Estimates for ideal, clean interfaces

Ti₂AlC(0001) on NbGa₃(001) was studied in ML-estimated r2SCAN+rVV10, where its W_sep equals 4.36 J/m².
Within ML-estimated r2SCAN+rVV10, Ti₅Se₄(100) on TbZn(110) is found to have a W_sep of 1.78 J/m².
Within ML-estimated r2SCAN+rVV10, Zr₂InN(0001) on Nb₅Ge₃(101) is found to have a W_sep of 3.85 J/m².
TaTe₂(201̄) on MgTiO₃(011̄2) was studied in ML-estimated r2SCAN+rVV10 (remark: this method failed a lab check: work of separation), where its W_sep equals 0.35 J/m².
Fe₃Si(111) on Cr₂AlC(0001) was studied in ML-estimated r2SCAN+rVV10, where its W_sep equals 4.89 J/m².
Within ML-estimated r2SCAN+rVV10, Pnma NiGe(011) on Fm-3m ScSb(100) is found to have a W_sep of 1.17 J/m².
Within ML-estimated r2SCAN+rVV10, NaYS₂(0001) on Zn₃Mo₂O₉(001) is found to have a W_sep of 0.78 J/m².
Within ML-estimated r2SCAN+rVV10, ZrAl₃(001) on LaSF(101) (remark: this method failed a lab check: work of separation) is found to have a W_sep of 1.22 J/m².